Within ML-r²SCAN with HSE06 band edges, the O self-interstitial in Sr$_{5}$O(AsO$_{4}$)$_{3}$ [P6$_{3}$/m] (growth conditions giving the lowest defect formation energy) (remark: further charges may be stable) is found to have a formation energy ΔE$_{f}$ with the Fermi level at the center of the bandgap of 1.79 eV.

Within ML-r²SCAN, amorphous Si-Ta-Al-O (cation ratio Si:Ta:Al = 76:13:11) (remark: a learned potential made the glass) is found to have a form. energy of -2.93 eV per atom.

Within ML-r²SCAN+rVV10, tetragonal copper dialuminide (110) grown on B2 TmTl (110) (remark: this method failed a lab check) is found to have a work of interfacial separation of 2.13 J m-2.

Within ML-r²SCAN+rVV10 with HSE06 band edges, an orthorhombic Pd$_{2}$B (101) contact on orthorhombic Sr$_{2}$SnS$_{4}$ (010) (remark: this method failed a lab check) is found to have a barrier height Φ$_{Bn}$ of 1.64 eV.